# Estimates from a network trained on simulations for possibly hypothetical materials (not simulated directly)

ML-PBEsol predicts that Sc3Al (Pm-3m) has a bulk modulus B0 of 68 GPa.

ML-r2SCAN predicts that cubic Sc12Cu6Sn (Im-3) has a bulk modulus B0 of 75 GPa.

ML-r²SCAN+rVV10 predicts that Li(O2)4 (P2/m) has a bulk modulus B0 of 21 GPa.

ML-r2SCAN predicts that tetragonal Zr6Os4Hg3 (I4/mmm) has a bulk modulus B0 of 132 GPa.